# Learned estimates of DFT results for materials that may not exist (not first-principles results)

| formula | theory | remark | work of separation [J/m²] |
|---|---|---|---|
| Rh(111) on W2B(101) (CuAl2 structure) | ML-r2SCAN+rVV10 | this method failed a lab check | 5.51 |